Formula & Symmetry & System & Method & Remark & Result \\
\hline
amorphous ZnSiO3 on 4H-SiC & - & - & ML-r2SCAN with hybrid band edges & a learned potential made the glass; this method failed a lab check & electron injection barrier 0.48 eV \\
CuZnAsTe & P-1 & - & ML-r2SCAN & - & shear modulus 22.7 GPa \\
S$_{0.86}$Se$_{0.1}$Ti$_{0.04}$ glass & - & - & ML-r2SCAN+rVV10 & a learned potential made the glass & dens. 2.29 g/cm3 \\
Sb$_{0.48}$Se$_{0.39}$Ge$_{0.13}$ glass & - & - & ML-HSE06 & a learned potential made the glass & estimated band gap (tail states excluded) 1.41 eV \\
KNaSr$_{4}$Zr$_{4}$Nb$_{2}$N$_{12}$ & P4/nmm & - & ML-r2SCAN & - & shear modulus 50 GPa \\
Sr6GaCoNiPdO12 & P1 & - & ML-PBEsol+U & - & static dielectric constant κ 16.9 \\
Ge2BiS & P-6m2 & (11-20) surface & ML-r2SCAN & - & WF 4.28 eV \\
La12Ru6V & R-3 & - & ML-r2SCAN & - & plasma energy ħω_p 1.81 eV \\
Cr$_{7}$V$_{8}$SnO$_{28}$ & C2 & - & ML-r2SCAN+U & - & shear modulus 77 GPa \\
Cs$_2$I$_6$Ti & #225 & - & ML-r2SCAN+rVV10 & without LO-TO splitting & top zone-centre optical mode 208 cm^-1 \\
Te$_{0.69}$Al$_{0.26}$Ga$_{0.05}$ glass & - & - & ML-r2SCAN with HSE06's shift & a learned potential made the glass; this method failed a lab check & estimated optical gap E$_{opt}$ from Tauc extrapolation 1.03 eV \\
orthorhombic AuSn$_{4}$ (010)/cubic LaAlO$_{3}$ (100), fit 2 & - & - & ML-r2SCAN+rVV10 with HSE06 band edges & this method failed a lab check & electron barrier height 1.32 eV \\
triclinic InBe3AgS5 & P1, no. 1 & - & ML-r2SCAN+rVV10 & - & bulk modulus 83 GPa \\
Cu$_{2}$Ti$_{8}$O$_{21}$ & C2/c & - & ML-r2SCAN & without LO-TO splitting & top zone-centre optical mode 921 cm^-1 \\
Nb5Si3B & P63/mcm & B and Si on each other's sites, charge: 0 & ML-r2SCAN & - & formation energy of a close antisite pair 2.74 eV \\
KAgMo$_{6}$S$_{6}$ & P$\bar{6}$ & - & ML-r2SCAN & - & shear modulus 20.9 GPa \\
CuCo3Al7 & R-3c & - & ML-r2SCAN & - & bulk modulus 138 GPa \\
Rb2Ca2Ti9O21 & R3m & - & ML-r2SCAN+U & - & shear modulus 50 GPa \\
MoRh3 on c-BN(110) & - & - & ML-r2SCAN with HSE06 band edges & this method failed a lab check & electron barrier height 3.09 eV \\
crystalline IrTc on amorphous Al2O3 & - & - & ML-r2SCAN & a learned potential made the glass & rigid work of separation 1.75 J/m2 \\
ScCr2S4 & Imma & (011) surface & ML-r2SCAN & - & WF 4.63 eV \\
ZnSe$_{1-x}$Te$_{x}$ (x = 0.125)/Al$_{x}$Ga$_{1-x}$As (x = 0.5625) interface (substrate: GaAs(001)) & - & - & ML-HSE06 + SOC & this method failed a lab check & conduction band lineup (second layer measured from the first layer) 0.33 eV \\
Se$_{0.63}$Ge$_{0.21}$Ga$_{0.16}$ glass & - & - & ML-r2SCAN+rVV10 & a learned potential made the glass & tensile modulus 23.7 GPa \\
BaMgCuH$_{3}$BrCl & Pnma & - & ML-r2SCAN & - & electron band mass 0.72 m0 \\